These calculated values have been blurred a little, so none is exact.

The approximate HSE value of the pair binding energy (> 0 is attractive) for neutral defects for a defect pair of a substitutional Sn impurity at the Si site and a substitutional Al impurity at the Si site (Sn_Si–Al_Si) in alpha-quartz SiO2 (P3221, trigonal) is about 0.4 eV.
Within approximate r²SCAN, the maximum E_saddle among steps that move the dopant for V_Al-mediated Sc_Al diffusion in wurtzite AlN (triply negative) comes to about 1.26 eV.
The approximate HSE metastable acceptor level (0/−) below E_c for I on Te's site next to a vacancy of Cd in zinc-blende CdTe (F-43m) is 0.96 eV.
Based on approximate r²SCAN, the diffusion activation energy Q for V_Ni-mediated Ta_Ni diffusion in fcc Ni is estimated at 2.0 eV.
Result for a defect pair of a substitutional W impurity at the Hf site and a substitutional Lu impurity at the Hf site (W_Hf–Lu_Hf) in baddeleyite-type HfO2, approximate PBE0 level, pair binding energy (> 0 is attractive) for Lu_Hf^- + W_Hf^2+ ⇌ (Lu_Hf–W_Hf)^+: about 0.59 eV.
The approximate HSE data give the pair binding energy (> 0 is attractive) for Y_Al^0 + Zr_Al^- ⇌ (Y_Al–Zr_Al)^- for Y on Al's site next to Zr on Al's site in α-Al2O3 (R-3c) as about 0.85 eV.
At the approximate r²SCAN level, the transfer energy from bulk Si to bulk Si0.5Ge0.5 for Te in place of Ge or Si at the interface of Si0.5Ge0.5 on Si(111) (1.95×10¹⁴ per cm²) (remark: the alloy is an ordered stand-in) is 0.00 eV.
Approximate r²SCAN | largely disordered PbTa on a ZrO2 substrate, with 7 interfacial O atoms per nm² (remark: a learned potential made the glass) | W_sep (unrelaxed) | 2.60 J m⁻²
Question: For a defect pair of a substitutional Mg impurity at the Ga site and a substitutional Be impurity at the Ga site (Mg_Ga–Be_Ga) in α-GaN, what is the pair binding energy (> 0 is attractive) for Be_Ga^- + Mg_Ga^- ⇌ (Be_Ga–Mg_Ga)^2- in approximate HSE? Answer: 0.03 eV.
